| Compound | Space group | Theory | K_0 [GPa] |
|---|---|---|---|
| Sm₃V₃In₂O₁₅ | R3̄ | ML-r²SCAN+rVV10 | 137 |
| VCr3Si8 | P4/mmm | ML-DFT-r2SCAN | 203 |
| ordered Al₁.₅In₀.₅HgS₄ | P1̄ | ML-DFT-r2SCAN | 46 |
| copper(II) orthovanadate (Cu₃V₂O₈) | P1̄ | ML-DFT-r2SCAN | 74 |
| Cu₂SbS | C2/m | ML-DFT-r2SCAN | 68 |
| K₂NaAcH₆ | Fm3̄m | ML-DFT-r2SCAN | 19 |
| ordered GaHgTe₀.₅S₃.₅ | P2₁/c | ML-DFT-r2SCAN | 24 |
| ZnAlPSe | Cc | ML-r²SCAN+rVV10 | 77 |
| Pd₄RhS₈ | R3m | ML-DFT-r2SCAN | 88 |
| KAs₁₅Ru₆Pt₂Rh₃ | Pmmm | ML-DFT-r2SCAN | 146 |
| ordered Mg₀.₅Zn₀.₅Pd₃ | P4/mmm | ML-DFT-r2SCAN | 158 |
| Cs₂Zn₂SrTe₄ | Ibam | ML-DFT-r2SCAN | 20 |
| NiP9O15 | P3m1 | ML-r²SCAN+U | 18 |
| Th6MgN | I-42m | ML-DFT-r2SCAN | 64 |
| TiIn₆Ni₃Te₁₂S | P6̄m2 | ML-r²SCAN+rVV10 | 37 |
| ThZnIn2O6 | R3 | ML-DFT-r2SCAN | 149 |